Calculated results with some random noise added

ZnTe, -2 state of O on interstitial sites, zinc-blende | approximate r2SCAN | migration enthalpy (in all three dimensions) 1.94 eV
C54 TiSi2, O atom at an interstitial site | approximate r2SCAN | kinetic barrier to long-range diffusion (along [1 0 0]) 0.62 eV
AlN in P63mc, interstitially diffusing Cl [-1], wurtzite | approximate HSE06 (remark: r2SCAN's barrier changed by +0.32 eV from the smaller supercell to the larger, so it may not be converged in the cell's size) | diffusion barrier (within the (0 0 1) plane) 1.22 eV
polar orthorhombic HfO2, interstitial Mo atom, q = +2 | approximate r2SCAN (remark: If the spin changes on the way, to 2 unpaired electrons, the barrier in r2SCAN could be as low as 2.79 eV; If the spin changes on the way, to 2 unpaired electrons, the barrier in HSE06 could be as low as 2.98 eV) | migration energy (along [1 0 0]) 3.24 eV
SiGe in F-43m, migration of interstitial Cu, ordered zinc-blende, charge +1 | approximate r2SCAN (remark: The lowest form's or the saddle's largest moves, in the smaller cell and then in HSE06, add up to over 0.8 Å, so HSE06's value is less sure) | activation energy for migration (in all three dimensions) 0.44 eV
BeO in P63mc, S migration by the interstitial mechanism, wurtzite, charge -2 | approximate HSE06 | hopping barrier for long-range diffusion (in all three dimensions) 3.88 eV
WSe2 in P63/mmc, Au_int, q = +1, bulk 2H | approximate HSE06 (remark: r2SCAN's barrier changed by -0.12 eV from the smaller supercell to the larger, so it may not be converged in the cell's size) | migration barrier (within the (0 0 1) plane) 0.51 eV
YOF, +3 state of In_int, rhombohedral | approximate r2SCAN (remark: r2SCAN's barrier changed by +0.36 eV from the smaller supercell to the larger, so it may not be converged in the cell's size; In r2SCAN the search met a form with two or more host atoms on other elements' sites, 3.2 eV under the path's top; The lowest form's or the saddle's largest moves, in the smaller cell and then in HSE06, add up to over 0.8 Å, so HSE06's value is less sure) | long-range migration barrier (within the (0 0 1) plane) 3.91 eV
CdTe in F-43m, He_i(0), zinc-blende | approximate r2SCAN | migration enthalpy (in all three dimensions) 0.94 eV
GeO2 in P42/mnm, interstitially diffusing Ta [+3], rutile | approximate HSE06 | diffusion barrier (along [0 0 1]) 2.66 eV
BN in F-43m, Ge(i) in the +2 charge state, zinc-blende | approximate HSE06 | energy barrier for diffusion (excluding formation) (in all three dimensions) 4.81 eV
ZnSe in F-43m, Ga migration by the interstitial mechanism, zinc-blende, charge +3 | approximate r2SCAN | kinetic barrier to long-range diffusion (in all three dimensions) 1.68 eV
θ-Al2O3, interstitially diffusing He in charge state 0 | approximate r2SCAN | kinetic barrier to long-range diffusion (along [0 1 0]) 0.94 eV
SiC in P63mc, Ag(i) carrying total charge +1, 4H | approximate HSE06 | migration barrier (within the (0 0 1) plane) 0.35 eV
Hf0.5Zr0.5O2 in hafnia's polar orthorhombic form, with Hf and Zr in alternate (001) planes, interstitial Fe in charge state 0, unpaired electrons: 2 | approximate r2SCAN | migration energy (along [1 0 0]) 2.15 eV
rock-salt MgO, interstitial Be atom in charge state +2 | approximate HSE06 | long-range migration barrier (in all three dimensions) 2.11 eV